Task: estimate the ML-r²SCAN+rVV10 result for a-Al₂O₃-SnO₂-In₂O₃-ZnO (22.4 mol% Al₂O₃, 21.8 mol% ZnO and 13.6 mol% In₂O₃, balance SnO₂) (remark: a learned potential made the glass).
Answer: Young's modulus 126 GPa

Task: estimate the ML-r²SCAN with HSE06's shift result for amorphous W43Al35Si22 oxide (remark: a learned potential made the glass; this method failed a lab check).
Answer: predicted Tauc gap 4.40 eV